% FK0.91Rb0.09: ML-estimated thermal conductivity = 3.07 W/(m K)

% NdCr2Si2Cu (P4/mmm): ML-estimated lattice constant a = 4.92 Angstrom

% diindium sulfide: ML-estimated formation enthalpy = -0.40 eV atom⁻¹

% Zr0.5Sc0.5GePd: ML-estimated atomic volume = 16.89 Å^3

% Pd3Rb2O2: ML-estimated band gap = 0.62 eV

% Zn2La2CaO6: ML-estimated static dielectric constant = 36.4

% NdCsGeSe4: ML-estimated band gap = 2.41 eV

% GaSb2 (Pnnm): ML-estimated formation enthalpy = -0.18 eV atom⁻¹

% PbF1.8Cl0.2: ML-estimated elastic constant C12 = 40.0 GPa

% PdCl6S2: ML-estimated band gap = 2.11 eV

% P4/nmm Fe0.84Pd0.21Te: ML-estimated bulk modulus K = 60 GPa

% C2Fe0.1N1.9Ni: ML-estimated band gap = 1.75 eV

% PO2: ML-estimated Debye temperature θ_D = 339 kelvins

% KSeI (Fm-3m): ML-estimated thermal conductivity = 1.00 W/(m K)

% Fe3Ir0.95Rh0.05 (Pnma): ML-estimated work function = 3.86 eV

% Mg0.5Mn0.5Cr2O4: ML-estimated bulk modulus K = 240 GPa